A neutral Rh vacancy defect in monoclinic NiRh2Sb3 (C2/c) (rhodium-rich environment) was studied in ML-r2SCAN, where its E_form equals 1.2 eV.

Within ML-r2SCAN, a neutral La vacancy in Pu2La2O7 (P43212) (La-rich) is found to have an E_form of 10.9 eV.

Within ML-r2SCAN, a neutral N vacancy defect in monoclinic Hf4Sn2N3 (C2/m) (nitrogen-rich environment) is found to have an E_form of 3.5 eV.

Within ML-r2SCAN, a neutral O vacancy defect in orthorhombic ZnSc4Zr(AsO4)6 (Imm2) (oxygen-rich environment) is found to have an E_form of 2.0 eV.

Within ML-r2SCAN, a neutral O vacancy defect in orthorhombic Sr5Ga6O14 (Cmc2_1) (oxygen-rich environment) is found to have an E_form of 4.1 eV.

A neutral O vacancy in AgAl24O36 (P2/m) (O-rich) was studied in ML-r2SCAN, where its E_form equals 3.3 eV.

Within ML-r2SCAN, a neutral Mg vacancy defect in monoclinic Mg2PtGe (P2_1/m) (magnesium-rich environment) is found to have an E_form of 1.4 eV.

A neutral O vacancy defect in tetragonal Er2Ge2O7 (oxygen-rich environment) was studied in ML-r2SCAN, where its E_form equals 3.7 eV.

A neutral Be vacancy defect in monoclinic CuHgBeAlTe4 (Pc) (beryllium-rich environment) was studied in ML-r2SCAN+rVV10, where its E_form equals 1.4 eV.

Within ML-r2SCAN+D4, a neutral S vacancy defect in rhombohedral WS2 (R3m) (sulfur-rich environment) is found to have an E_form of 3.2 eV.

Within ML-r2SCAN, a neutral N vacancy defect in monoclinic Sr5Ge2N6 (C2/m) (nitrogen-rich environment) is found to have an E_form of 1.7 eV.

Within ML-r2SCAN, a neutral O vacancy defect in triclinic La8Cu8O19 (P1) (oxygen-rich environment) is found to have an E_form of 1.9 eV.